Rough figures, taken from calculations and perturbed at random

At the approximate HSE06 level, substitutional chlorine on the carbon site adjacent to substitutional boron on the silicon site in 4H-carborundum shows a transition level ε(2+/+) measured from the VBM of 2.39 eV.

At the approximate HSE06 level, substitutional yttrium on the hafnium site adjacent to substitutional aluminum on the silicon site in hafnium(IV) silicate in I4_1/amd shows a transition level ε(-/2-) measured from the VBM of 1.1 eV.

According to approximate HSE06, the hydrogen interstitial adjacent to substitutional niobium on the hafnium site in monoclinic hafnium(IV) oxide has a transition level ε(0/-) measured from the VBM of 4.21 eV.

At the approximate HSE06 level, substitutional scandium on the hafnium site in ordered Hf0.5Zr0.5O2 in Pc (alloy in an ordered configuration) shows a transition level ε(0/-) measured from the VBM of 0.85 eV.

According to approximate HSE06, substitutional zirconium on the aluminum site adjacent to substitutional gallium on the aluminum site in α-aluminum(III) oxide has a transition level ε(+/-) measured from the VBM of 5.57 eV.

At the approximate HSE06 level, substitutional silicon on the aluminum site adjacent to substitutional silicon on the aluminum site in aluminium arsenide shows a transition level ε(2+/0) measured from the VBM of 1.4 eV.

According to approximate HSE06, the oxygen interstitial adjacent to the vacancy in germanium has a transition level ε(0/-) measured from the VBM of 0.27 eV.

At the approximate HSE06 level, C on O's site next to Hf on In's site in bixbyite In2O3 in Ia-3 (remark: C_O–Hf_In(+2) has rearranged away from the named sites) shows a transition level ε(2+/0) measured from the VBM of 2.66 eV.

At the approximate HSE06 level, substitutional bismuth adjacent to substitutional gold in elemental silicon shows a transition level ε(+/0) measured from the VBM of -0.05 eV.

According to approximate HSE06, substitutional phosphorus on the tellurium site adjacent to substitutional phosphorus on the tellurium site in cadmium(II) telluride (remark: a lower state of P_Te–P_Te(+1) may be missing) has a transition level ε(2+/+) measured from the VBM of -0.08 eV.

According to approximate HSE06, a nitrogen vacancy adjacent to substitutional carbon on the nitrogen site in h-boron nitride (remark: C_N–v_N(0) has rearranged away from the named sites) has a transition level ε(+/0) measured from the VBM of 0.32 eV.

At the approximate HSE06 level, zinc on the gallium site adjacent to substitutional silicon on the gallium site in indium gallium zinc oxide in P2/m (alloy in an ordered configuration) shows a transition level ε(+/0) measured from the VBM of 0.46 eV.

According to approximate HSE06, substitutional lanthanum on the zirconium site adjacent to substitutional calcium on the zirconium site in baddeleyite (zirconium(IV) oxide) (remark: the host may rearrange around Ca_Zr–La_Zr(-1)) has a transition level ε(-/3-) measured from the VBM of 1.87 eV.

According to approximate HSE06, substitutional silicon on the yttrium site adjacent to substitutional germanium on the yttrium site in C-type yttrium sesquioxide has a transition level ε(2+/0) measured from the VBM of 2.9 eV.

According to approximate HSE06, substitutional germanium on the silicon site adjacent to substitutional gallium on the silicon site in α-quartz silicon(IV) oxide has a transition level ε(0/-) measured from the VBM of 1.53 eV.

According to approximate HSE06, a native carbon interstitial adjacent to substitutional boron in carbon in Fd-3m has a transition level ε(-/2-) measured from the VBM of 4.99 eV.

According to approximate HSE06, the oxygen interstitial adjacent to the hydrogen interstitial in zincblende Si0.5Ge0.5 (alloy in an ordered configuration) has a transition level ε(+/-) measured from the VBM of 0.85 eV.

At the approximate HSE06 level, a native oxygen interstitial adjacent to substitutional hafnium on the gallium site in monoclinic gallium sesquioxide shows a transition level ε(2+/+) measured from the VBM of 1.35 eV.